{"compound": "molybdenum ditelluride (0001) [P63/mmc] grown on Te2SO7(010) [Pmn21]", "method": "ML-r²SCAN+rVV10 with HSE06 band edges", "valence offset (film less substrate) [eV]": 4.10}
{"compound": "I4/mmm TiH2(101) on P-3m1 Li2CeN2(0001)", "method": "ML-r²SCAN+rVV10 with HSE06 band edges", "remark": "this method failed a lab check", "electron barrier [eV]": 0.98}
{"compound": "β-Ga1.5Al0.5O3/β-In0.5Al0.5GaO3 heterostructure on β-Ga2O3(−201)", "method": "an ML model of a dielectric-dependent hybrid + spin-orbit coupling", "remark": "this method failed a lab check", "electron barrier from the first layer into the second [eV]": -0.24}
{"compound": "GaAsO4 (gallium(III) arsenate)", "space_group": "P21/c", "method": "ML-HSE06, on the structure from r²SCAN+rVV10", "electronic permittivity": 3.61}
{"compound": "MnGe(SbO3)2", "space_group": "R-3", "method": "ML-HSE06", "predicted band gap [eV]": 3.37}
{"compound": "CsIn2Te2Pb5Br9", "space_group": "P-1", "system": "temperature: 300", "method": "ML-r²SCAN+rVV10", "mean lattice thermal conductivity with one isotope of each element at 300 K by the Boltzmann equation in r2SCAN [W/(m K)]": 0.310}
{"compound": "amorphous In22Si14Te64 (at.%)", "method": "ML-r²SCAN", "remark": "a learned potential made the glass", "static dielectric constant": 17.0}
{"compound": "TbMn2", "space_group": "Cmcm", "system": "migration of the terbium interstitial, path: the easiest", "method": "ML-r²SCAN on a learned potential's paths", "migration barrier [eV]": 0.49}
{"compound": "TlNi2SbO6", "space_group": "R3", "method": "ML-r²SCAN+U", "hole mass [m_e]": 6.1}
{"compound": "Fe2Zr2O7", "space_group": "Fd-3m", "system": "at 300 kelvin", "method": "ML-r²SCAN+U", "isotopically pure lattice thermal conductivity [W/(m K)]": 1.98}
{"compound": "Cu3Mn3O8 spinel", "space_group": "P4332", "method": "ML-r²SCAN+U", "predicted band gap [eV]": 0.05}
{"compound": "Mn4Te", "space_group": "I4/m", "method": "ML-r²SCAN", "energy of formation [eV per atom]": -0.05}